Approximate values: calculated results with some random noise added.

For the E_mig for 3D diffusion for diffusion of the C_O-Vac_O complex in bixbyite yttrium(III) oxide (charge state 0), the approximate r2SCAN value is 3.39 eV.
The predicted energy of segregation from the bulk for Si-site S at the junction of amorphous Ti₀.₅₀(Si,Ge)0.50 with Si₀.₅Ge₀.₅ (wide sample no. 6, plane 4, site no. 3, local environment: 2 Ge, 2 Si), using approximate HSE06 + SOC, is -0.82 eV.
Note on a substitutional As impurity at the Te site paired with a substitutional Ag impurity at the Cd site in cadmium(II) telluride (CdTe) (remark: the host may rearrange around As_Te(+1)): E_b (Fermi level at the valence band maximum, energy released on pairing) with approximate HSE06 is about 0.8 eV.
Estimated E_b (neutral pair from neutral constituents, energy released on pairing) for Cu on Ga's site next to a vacancy of As in zinc-blende GaAs (F-43m) (remark: v_As can rearrange into a lower defect) (approximate HSE06): about 2.00 eV.
Result for Ir alloyed with Tl (T = 500 K), approximate r2SCAN level, solute segregation energy at the strongest trapping site: -1.94 eV.
At the approximate r2SCAN level, the migration barrier ΔE_m in all three dimensions (upper limit) for Inᵢ migration in wurtzite beryllium monoxide (charge state +3) (remark: In r2SCAN a form with the displaced host atom further from the guest, or the host further rearranged, lies up to 0.2 eV below the lowest compact form) is 2.8 eV.
The E_b (neutral pair from neutral constituents, energy released on pairing) for a N vacancy defect paired with a substitutional As impurity at the N site in gallium mononitride (GaN), according to approximate HSE06, is 0.32 eV.
In approximate HSE06, the ΔE_seg (bulk Ge → interface) associated with thallium substituted for germanium or silicon at the interface of Ge grown on Si(001) (incorporated dose: 1.69x10^14 at/cm2) is about 0.13 eV.
